Sr3PdAg2 (C2/m)
functional: ML-DFT (r2SCAN)
plasma frequency: 3.2 eV

Co3NiAl2O8 (R-3m), neutral nickel vacancy (V_{Ni}), under nickel-rich conditions
functional: ML-r²SCAN+U
energy of formation: 3.6 eV

(01-13) TaSiN2H surface (P3m1)
functional: ML-DFT (r2SCAN)
ionisation energy: 4.6 eV

(1 1 1) Li9Ca2Ag12Sn2Pd15 surface (Fm-3m)
functional: ML-DFT (r2SCAN)
energy of adsorption of OOH (r²SCAN meta-GGA): 2.6 eV

LaInSeS2 (Pnma)
functional: ML-r²SCAN and r²SCAN+rVV10
static dielectric constant: 23

C12H17FO2 (P-1)
functional: ML-r²SCAN+rVV10
conduction-band effective mass: 8 mₑ

amorphous Se26Ge26S39Ti9
functional: ML-r²SCAN+rVV10
remark: a learned potential made the glass
mass density (ρ): 3.4 g/cm³

Mg in the Ta matrix (T = 600 K)
functional: ML-DFT (r2SCAN)
Gibbs energy of GB segregation: -0.6 eV

W2SeO3 (P3m1), tungsten vacancy (V_{W})
functional: ML-r²SCAN+rVV10 with HSE06 band edges
remark: further charges may be stable
transition level ε(0/+1) measured from the VBM: 0.3 eV

VFe5Ni2AsP (I-4)
functional: ML-DFT (r2SCAN)
plasma frequency: 2.2 eV

TiPt3/F-terminated diamond(100) interface
functional: ML-DFT (r2SCAN)
interface energy: -2.2 J/m2

PbHf0.25Sn0.75O3/K0.5Ag0.5Ta0.25Nb0.75O3 heterojunction, coherently strained to (001)-oriented SrSn0.5Ti0.5O3
functional: an ML model of a dielectric-dependent hybrid + spin-orbit coupling
remark: this method failed a lab check
conduction band step from the first layer to the second layer: -1.0 eV

Hf4Ti2In3 (C2/m)
functional: ML-DFT (r2SCAN)
modulus of rigidity: 49 GPa

a-(Bi2O3)0.421(Nb2O5)0.211(Y2O3)0.123(TiO2)0.246
functional: ML-r²SCAN+rVV10
remark: a learned potential made the glass
elastic modulus (E): 67 GPa

monolayer MoS2 on Ti(10-11)
functional: ML-r²SCAN+rVV10
unrelaxed separation energy per unit area: 3.9 J/m2

B4Mg5 (Cmmm), neutral magnesium vacancy (V_{Mg}), under magnesium-rich conditions
functional: ML-DFT (r2SCAN)
energy of formation: 0.9 eV